Properties predicted by machine learning for materials that may not exist

We ran an ML model of a learned potential on Ge5As17Te78 glass (at.%) and found that its density is 5.57 g/cm³.
We ran an ML model of a learned potential on Si0.51Y0.3Ta0.19O1.08N0.58 glass and found that its density is 4.76 g/cm³.
We ran an ML model of a learned potential on Ga8Ge16As40Te4S32 glass (at.%) and found that its density is 3.98 g/cm³.
When amorphous Al51Te26La23 oxide is calculated with an ML model of a learned potential, the density is 4.44 g/cm³.